ML estimates (not simulated directly)

| Formula | Symmetry | Theory | Bulk modulus [GPa] |
|---|---|---|---|
| CsKZrCl3F3 | R3 | ML-r²SCAN+rVV10 | 17 |
| GaLaGe$_{2}$O$_{7}$ | P2$_{1}$/c, #14 | ML-r2SCAN meta-GGA | 122 |
| GeSi$_{35}$C$_{36}$ | P3m1, #156 | ML-r2SCAN meta-GGA | 227 |
| Cr$_{3}$Nb$_{4}$Ti | P4mm, #99 | ML-r2SCAN meta-GGA | 165 |
| Cu$_{2}$MgBa$_{2}$Si$_{2}$ | Immm, #71 | ML-r²SCAN+rVV10 | 44 |
| Al$_{2}$MgSiO$_{6}$ | R$\bar{3}$m, #166 | ML-r2SCAN meta-GGA | 210 |
| C$_{10}$H$_{28}$Cl$_{2}$N$_{2}$O$_{2}$S$_{2}$ | P$\bar{1}$, #2 | ML-r²SCAN+rVV10 | 13 |
| KCaFe15Pt6Au10 | P3m1 | ML-r2SCAN meta-GGA | 95 |
| RbAcCuH5 | C2221 | ML-r2SCAN meta-GGA | 32 |
| Rh$_{9}$IrZn$_{6}$Ta$_{2}$ | P2$_{1}$, #4 | ML-r2SCAN meta-GGA | 222 |
| Ta$_{19}$N$_{20}$ | Pm$\bar{3}$m, #221 | ML-r2SCAN meta-GGA | 354 |
| FrTlGe2Te4 | P21/c | ML-r²SCAN+rVV10 | 17 |